Machine-learning estimates, not calculations

Task: estimate the ML-predicted HSE06 result for Cu on Si's site next to interstitial N in 4H-SiC (remark: shallow levels aren't counted).
Answer: transition level above valence band (-1/-2) 2.01 eV

Q: What does ML-predicted HSE06 give for interstitial N beside substitutional Ca on the Hf sublattice in monoclinic HfO2 (remark: shallow levels aren't counted)?
A: The thermodynamic charge transition level (+1/0) from the valence band is 1.61 eV.

Task: estimate the ML-estimated HSE06 result for B occupying one Ga site next to Cd substituting for Ga in beta-Ga2O3 in C2/m (remark: shallow levels aren't counted).
Answer: location of ε(+2/+1) above the valence band edge 0.25 eV